Machine-learning estimates, not calculations

Y2O3 (Ia-3), Mn migration by the vacancy mechanism, bixbyite, on Y's site, paired with a vacancy of Y, charge -4 by surrogate r²SCAN → migration barrier 2.2 eV
SiC (P63mc), Ti migration by the interstitial mechanism, 4H, charge +1 by estimated r²SCAN → migration barrier 2.81 eV
θ-Al2O3, diffusion of aluminum-site tantalum via aluminum vacancies, q = -1 by surrogate HSE06 → migration barrier 3.04 eV
TiO2 (P42/mnm), Ni migration by the interstitial mechanism, rutile, charge +4 by surrogate r²SCAN → migration barrier 1.85 eV
HfO2 (P21/c), As migration by the vacancy mechanism, monoclinic, on O's site, paired with a vacancy of O, charge +1 by surrogate HSE06 → migration barrier 2.87 eV